Properties predicted by machine learning for known or invented materials (not first-principles results).

amorphous SiO2/HfO2 with an oxide layer of 75% Ta and 25% Nb by ML-DFT-r2SCAN (remark: a learned potential made the glass; this method failed a lab check; the HfO2 is largely crystalline) => change in threshold voltage -0.207 V